Surrogate-model predictions

Crystal  System  Functional  Result
monoclinic HfO2  complex of Na occupying one Hf site and the Ba-on-Hf substitution at nearest-neighbour separation  ML-estimated HSE06  binding energy in the neutral charge state 1.99 eV
4H-SiC  nitrogen in place of one silicon atom paired with a chlorine interstitial  surrogate HSE06  reaction energy gain for N_Si(-1) + Cl_i(+1) → N_Si–Cl_i(0) 3.05 eV